# Surrogate-model predictions for materials that may not exist

With ML-r2SCAN, we obtain for monoclinic Rb3Sr2Cu3O6 in C2/m a static permittivity of 9.2. Calculations on the dilute limit of Sc doping in cubic Al in I-43m with ML-r2SCAN yield a heat of solution from its element of -1.13 eV. Calculations on rhombohedral MoSbTe3 in R3m with ML-optB86b-vdW yield an energy of formation of -0.12 eV per atom. With ML-r2SCAN+rVV10, we obtain for rhombohedral Cs6SnCl8 in R-3 an energy of formation of -2.09 eV per atom. Calculations on Cd0.125Zn0.875O/In0.1875Al0.375Ga0.4375N (substrate: GaN(10−10)) with ML-HSE06 with spin–orbit coupling (remark: this method failed a lab check) yield a hole barrier from the first layer into the second of 0.21 eV. Calculations on the (111) face of cubic LiCoCu2 in Fm-3m with ML-RPBE yield an adsorption energy of H by RPBE of -0.41 eV. With ML-r2SCAN, we obtain for a-SiO2/(Be,Nb)O_x/a-HfO2 (interlayer with Be:Nb = 50:50 and 10.9×10¹⁴ cations cm⁻²) (remark: a learned potential made the glass; this method failed a lab check; the HfO2 is largely crystalline) a threshold shift of -0.029 V. Calculations on the (0001) face of rhombohedral AuAlSeS in R3m with ML-r2SCAN+rVV10 yield an ionization potential of 5.72 eV. Calculations on Ac3IrS6 in P21/m with ML-r2SCAN+rVV10 yield a hole mass of 2.00 m_e. With ML-HSE06, we obtain for the point defect Zn_Tb in orthorhombic TbErAg2Se4 in Cmm2 (remark: further charges may be stable; 4f levels left out) a transition level above valence band (0/-1) of 0.00 eV. Calculations on ScNiSi/O-terminated diamond(111) with ML-r2SCAN yield an interface energy of -5.48 J/m². With ML-r2SCAN, we obtain for the (101) face of tetragonal YTiMnSi2 in I-4m2 a work function of 3.26 eV. With ML-r2SCAN, we obtain for the (001) face of tetragonal Ru5Al4Si in P4/mmm a surface energy of 2.56 J/m². Calculations on Mn4Mo7Pd18W7 in P4/mmm with ML-PBEsol yield a bulk modulus of 242 GPa. With ML-r2SCAN, we obtain for orthorhombic La2Ga3Ge in Pmm2 an energy of formation of -0.85 eV per atom. Calculations on GeS2 in P-3m1 (at 300 K) with ML-r2SCAN+rVV10 yield an isotopically pure lattice thermal conductivity of 10.2 W/(m K). Calculations on Mg33.2Si6.1Ta4.4O56.3 glass with ML-HSE06 (remark: a learned potential made the glass) yield an estimated gap with tail states of 4.96 eV. With ML-HSE06 with spin–orbit coupling, we obtain for In0.125Ga0.875As/Al0.375Ga0.625As (substrate: InP(110)) (remark: this method failed a lab check) an electron barrier from the first layer into the second of 0.40 eV. Calculations on Zn0.5625Cd0.4375Se/In0.1875Al0.625Ga0.1875As0.25Sb0.75 (substrate: Hg0.25Zn0.75Se(001)) with ML-HSE06 with spin–orbit coupling (remark: this method failed a lab check) yield an electron barrier from the first layer into the second of 0.65 eV. Calculations on β-Al0.25In0.5Ga1.25O3/β-Al1.25In0.25Ga0.5O3 on β-Ga2O3(001) with an ML model of a dielectric-dependent hybrid with spin–orbit coupling (remark: this method failed a lab check) yield a hole barrier from the first layer into the second of 0.41 eV. Calculations on the interface between Ru3Bi and amorphous HfO2, interfacial oxygen 4.5 nm⁻² with ML-r2SCAN (remark: a learned potential made the glass; this method failed a lab check) yield an effective work function of 4.92 eV. Calculations on the (0001) surface of Nb5As6 in P63/mcm with ML-r2SCAN yield a surface energy of 1.23 J/m². With ML-HSE06, we obtain for tetragonal RbClO4 in I-4 an estimated band gap of 7.83 eV. Calculations on monoclinic Ba3ZnHg2Te3S3 in Pc with ML-r2SCAN+rVV10 (remark: without LO-TO splitting) yield a top optical phonon of 312 cm⁻¹.